Surrogate-model predictions

Formula & Symmetry & Case & Theory & Remark & Result \\
\hline
HfZrO4 & Pc & Si on Zr's site next to interstitial C, an ordered alloy & estimated HSE06 hybrid DFT & shallow levels aren't counted & (0/2-) level relative to the valence band maximum 3.86 eV \\
wurtzite AlN & P63mc & C on Al's site next to Si on Al's site & estimated HSE06 hybrid DFT & - & pair binding energy for neutral defects (energy released on pairing) 2.62 eV \\